Estimates for ideal, clean interfaces

trigonal IrGe₄(0001) on a cubic Laves phase NdMg₂(111) substrate by ML-r²SCAN+rVV10 -> interface separation energy 3.13 J m-2
L12 ScRh₃(110) on a cubic TiC(100) substrate by ML-r²SCAN+rVV10 -> interface separation energy 3.26 J m-2
orthorhombic CaZrO₃(001) on a rhombohedral RbLaO₂(101̄4) substrate by ML-r²SCAN+rVV10 -> interface separation energy 0.62 J m-2
tetragonal TaAs(101) on a hexagonal Ti₂GaC(101̄0) substrate by ML-r²SCAN+rVV10 -> interface separation energy 1.88 J m-2